Estimates, from a fitted model

Columns: ML-estimated band-gap energy [electron volts]; ML-estimated volume per atom [Å³]; ML-estimated thermal conductivity [W/(m K)]; ML-estimated static relative permittivity
CdH6N2F2 5.19 10.0 2.1 5.6
Cs4AsPd5S4Cl13 1.92 28 0.74 6.1
Ag2ZnSnTe4 0.78 31 1.2 11.8
Mo0.9W0.1Te2 0.85 25 14 17.6
K0.49Na0.51Ag2PS4 2.87 22 0.41 9.4
CsTmSe2 3.10 31 1.7 10.9
Bi24PO41 3.09 16.1 1.0 42.0
Dy3FeO7 1.52 12.4 2.1 19.1
Na6Hf4Te3Mo2O26 3.15 12.9 1.6 17.2
Na3Zr2CuSe12 1.34 25 0.9 13.2
ZnSe0.99P0.01 2.68 23 11 9.0
rhombohedral Zn2Ga2S5 (#160) 3.13 20 2.9 10.9
Cd0.92In0.08S 2.46 25 5.0 9.2
MgGa2Te4 1.80 31 2.1 10.7
Ho6Nb2Al2Ge3O23 4.24 12.0 1.7 15.3
K3LaH6 4.10 18.8 2.7 9.5